β-AlGaO3/β-Sc2O3 on β-In0.25Ga1.75O3(010) was studied in an ML model of a dielectric-dependent hybrid with spin–orbit coupling (remark: this method failed a lab check), where its conduction-band offset (β-Sc2O3 minus β-AlGaO3) equals 0.30 eV. LaGa0.25Y0.75O3/Ba0.5Sr0.5ZrO3 on LaScO3(001) was studied in an ML model of a dielectric-dependent hybrid with spin–orbit coupling (remark: this method failed a lab check), where its conduction-band offset (Ba0.5Sr0.5ZrO3 minus LaGa0.25Y0.75O3) equals -1.41 eV. Within an ML model of a dielectric-dependent hybrid with spin–orbit coupling, Sr0.5Pb0.5ZrO3/PbZrO3 on BaSnO3(001) (remark: this method failed a lab check) is found to have a conduction-band offset (PbZrO3 minus Sr0.5Pb0.5ZrO3) of -0.91 eV. Within an ML model of a dielectric-dependent hybrid with spin–orbit coupling, β-Al1.5Ga0.5O3/β-Al0.25In0.25Ga1.5O3 on β-In0.25Ga1.75O3(001) (remark: this method failed a lab check) is found to have a conduction-band offset (β-Al0.25In0.25Ga1.5O3 minus β-Al1.5Ga0.5O3) of -1.17 eV. Within an ML model of a dielectric-dependent hybrid with spin–orbit coupling, β-AlGaO3/β-Ga2O3 on β-Al0.25In0.25Ga1.5O3(010) (remark: this method failed a lab check) is found to have a conduction-band offset (β-Ga2O3 minus β-AlGaO3) of -1.05 eV. Within an ML model of a dielectric-dependent hybrid with spin–orbit coupling, Sr0.5Pb0.5Zr0.75Ti0.25O3/LaLuO3 on KSbO3(001) (remark: this method failed a lab check) is found to have a conduction-band offset (LaLuO3 minus Sr0.5Pb0.5Zr0.75Ti0.25O3) of 2.58 eV. Within an ML model of a dielectric-dependent hybrid with spin–orbit coupling, PbHf0.75Ti0.25O3/Ca0.5Pb0.5Sn0.5Ti0.5O3 on Ba0.5Pb0.5Sn0.5Ti0.5O3(001) (remark: this method failed a lab check) is found to have a conduction-band offset (Ca0.5Pb0.5Sn0.5Ti0.5O3 minus PbHf0.75Ti0.25O3) of 0.35 eV. Within an ML model of a dielectric-dependent hybrid with spin–orbit coupling, Sr0.5Ca0.5SnO3/CaHfO3 on BaSnO3(001) (remark: this method failed a lab check) is found to have a conduction-band offset (CaHfO3 minus Sr0.5Ca0.5SnO3) of 2.58 eV. NaTa0.25Sb0.75O3/SrSn0.25Ti0.75O3 on SrTiO3(001) was studied in an ML model of a dielectric-dependent hybrid with spin–orbit coupling (remark: this method failed a lab check), where its conduction-band offset (SrSn0.25Ti0.75O3 minus NaTa0.25Sb0.75O3) equals 0.22 eV. Within an ML model of a dielectric-dependent hybrid with spin–orbit coupling, LaAl0.75Sc0.25O3/K0.5Ag0.5NbO3 on SrSnO3(001) (remark: this method failed a lab check) is found to have a conduction-band offset (K0.5Ag0.5NbO3 minus LaAl0.75Sc0.25O3) of -2.86 eV. Within an ML model of a dielectric-dependent hybrid with spin–orbit coupling, BaTiO3/Ba0.5Pb0.5Hf0.75Ti0.25O3 on Ba0.5Sr0.5TiO3(001) (remark: this method failed a lab check) is found to have a conduction-band offset (Ba0.5Pb0.5Hf0.75Ti0.25O3 minus BaTiO3) of 0.77 eV. KTaO3/SrHf0.5Sn0.5O3 on KNbO3(001) was studied in an ML model of a dielectric-dependent hybrid with spin–orbit coupling (remark: this method failed a lab check), where its conduction-band offset (SrHf0.5Sn0.5O3 minus KTaO3) equals 2.73 eV. Within an ML model of a dielectric-dependent hybrid with spin–orbit coupling, AgNbO3/KTaO3 on BaSnO3(001) (remark: this method failed a lab check) is found to have a conduction-band offset (KTaO3 minus AgNbO3) of 0.65 eV. β-Al0.75In0.25GaO3/β-Al1.5In0.25Ga0.25O3 on β-Ga2O3(001) was studied in an ML model of a dielectric-dependent hybrid with spin–orbit coupling (remark: this method failed a lab check), where its conduction-band offset (β-Al1.5In0.25Ga0.25O3 minus β-Al0.75In0.25GaO3) equals 0.43 eV. β-In0.25Ga1.75O3/β-AlIn0.5Ga0.5O3 on β-Al0.25Ga1.75O3(001) was studied in an ML model of a dielectric-dependent hybrid with spin–orbit coupling (remark: this method failed a lab check), where its conduction-band offset (β-AlIn0.5Ga0.5O3 minus β-In0.25Ga1.75O3) equals 0.27 eV. KTa0.25Nb0.75O3/K0.5Ag0.5NbO3 on NdScO3(001) was studied in an ML model of a dielectric-dependent hybrid with spin–orbit coupling (remark: this method failed a lab check), where its conduction-band offset (K0.5Ag0.5NbO3 minus KTa0.25Nb0.75O3) equals -0.04 eV. Sr0.5Ca0.5ZrO3/Ba0.5Sr0.5Sn0.25Ti0.75O3 on KTaO3(001) was studied in an ML model of a dielectric-dependent hybrid with spin–orbit coupling (remark: this method failed a lab check), where its conduction-band offset (Ba0.5Sr0.5Sn0.25Ti0.75O3 minus Sr0.5Ca0.5ZrO3) equals -1.87 eV. SrHf0.5Sn0.5O3/Ba0.5Sr0.5ZrO3 on PbHfO3(001) was studied in an ML model of a dielectric-dependent hybrid with spin–orbit coupling (remark: this method failed a lab check), where its conduction-band offset (Ba0.5Sr0.5ZrO3 minus SrHf0.5Sn0.5O3) equals -0.94 eV. SrSn0.75Ge0.25O3/LaAlO3 on SrTiO3(001) was studied in an ML model of a dielectric-dependent hybrid with spin–orbit coupling (remark: this method failed a lab check), where its conduction-band offset (LaAlO3 minus SrSn0.75Ge0.25O3) equals 1.79 eV. CaSn0.25Ti0.75O3/CaZr0.5Ge0.5O3 on SrTiO3(001) was studied in an ML model of a dielectric-dependent hybrid with spin–orbit coupling (remark: this method failed a lab check), where its conduction-band offset (CaZr0.5Ge0.5O3 minus CaSn0.25Ti0.75O3) equals 2.12 eV. CaTiO3/PbTi0.5Ge0.5O3 on LaScO3(001) was studied in an ML model of a dielectric-dependent hybrid with spin–orbit coupling (remark: this method failed a lab check), where its conduction-band offset (PbTi0.5Ge0.5O3 minus CaTiO3) equals 0.25 eV. Within an ML model of a dielectric-dependent hybrid with spin–orbit coupling, Ca0.5Pb0.5HfO3/KNbO3 on NdGaO3(001) (remark: this method failed a lab check) is found to have a conduction-band offset (KNbO3 minus Ca0.5Pb0.5HfO3) of -2.50 eV. SrHfO3/AgTa0.5Sb0.5O3 on PbHf0.5Ge0.5O3(001) was studied in an ML model of a dielectric-dependent hybrid with spin–orbit coupling (remark: this method failed a lab check), where its conduction-band offset (AgTa0.5Sb0.5O3 minus SrHfO3) equals -2.02 eV. β-In0.25Ga1.75O3/β-Al1.5In0.5O3 on β-AlGaO3(001) was studied in an ML model of a dielectric-dependent hybrid with spin–orbit coupling (remark: this method failed a lab check), where its conduction-band offset (β-Al1.5In0.5O3 minus β-In0.25Ga1.75O3) equals 0.98 eV.